Machine-learning estimates, not calculations

* Fm-3m Co(111) on I-42d AgAlTe2(101): ML-predicted r²SCAN+rVV10 (remark: this method failed a lab check: work of separation) work of interfacial separation 1.7 J/m2
* hexagonal Co (0001)/rhombohedral NaInSe2 (10-14) interface: ML-predicted r²SCAN+rVV10 (remark: this method failed a lab check: work of separation) work of interfacial separation 1.4 J/m2
* hexagonal RhTe (10-10)/cubic YPd3 (111) interface: ML-predicted r²SCAN+rVV10 work of interfacial separation 1.7 J/m2
* Ir (001) deposited on rock salt-structured TiC (001): ML-predicted r²SCAN+rVV10 (remark: this method has passed no lab check, and failed one on pairs that react) work of separation (WoS) 4 J/m2
* Pm-3m LuMg(100) on I4/mmm Sr2TiO4(001): ML-predicted r²SCAN+rVV10 (remark: this method failed a lab check: work of separation) work of interfacial separation 2.5 J/m2
* cubic RuAl (111)/cubic Nb3Pt (100) interface: ML-predicted r²SCAN+rVV10 work of interfacial separation 5.5 J/m2
* orthorhombic AuSn4 (001)/cubic VTc (100) interface: ML-predicted r²SCAN+rVV10 work of interfacial separation 3.3 J/m2
* tetragonal CaMoO4 (001)/rhombohedral MgCN2 (01-12) interface: ML-predicted r²SCAN+rVV10 work of interfacial separation 0.6 J/m2
* tetragonal Ba2ZnN2 (001)/cubic Ba2MgWO6 (100) interface: ML-predicted r²SCAN+rVV10 work of interfacial separation 3 J/m2
* cubic HfB12 (100)/monoclinic Pd7Se2 (10-1) interface: ML-predicted r²SCAN+rVV10 work of interfacial separation 3.7 J/m2
* tetragonal Ni2B (101)/cubic AlAs (111)A interface: ML-predicted r²SCAN+rVV10 (remark: this method failed a lab check: work of separation) work of interfacial separation 2.3 J/m2
* orthorhombic Zn2SnO4 (011) [spinel (111)]/orthorhombic BaPbO3 (110) interface: ML-predicted r²SCAN+rVV10 work of interfacial separation 1.9 J/m2
* orthorhombic Cu3Al (100)/trigonal BaMg2Bi2 (10-11) interface: ML-predicted r²SCAN+rVV10 (remark: this method failed a lab check: work of separation) work of interfacial separation 1.1 J/m2
* Pm-3m MgPd(110) on P-4m2 AlInAs2(100) [zincblende (110)]: ML-predicted r²SCAN+rVV10 (remark: this method failed a lab check: work of separation) work of interfacial separation 1.4 J/m2
* P63/mmc Ta2GaC(0001) on P4/nmm SmSF(001): ML-predicted r²SCAN+rVV10 (remark: this method failed a lab check: work of separation) work of interfacial separation 2.6 J/m2
* Pm-3m ZrRu(100) on F-43m AgI(100): ML-predicted r²SCAN+rVV10 (remark: this method failed a lab check: work of separation) work of interfacial separation 2 J/m2